Surrogate-model predictions for materials that may not exist (not calculations)

| Formula | Symmetry | Theory | ΔH$_{f}$ [eV per atom] |
|---|---|---|---|
| HfTa$_{2}$Sb | #129 | ML-r2SCAN+rVV10 | -0.2 |
| Pb$_{3}$ReF$_{6}$ | #14 | ML-r2SCAN+U | -2.1 |
| La$_{2}$P$_{4}$O$_{9}$ | #2 | ML-r²SCAN | -2.6 |
| Pd$_{5}$AlTe$_{2}$ | #139 | ML-r²SCAN | -0.5 |